{"compound": "Ta3AlH3", "space_group": "Fd-3m", "system": "(331) surface plane", "method": "ML-DFT-r2SCAN", "surface energy γ [J/m²]": 1.61}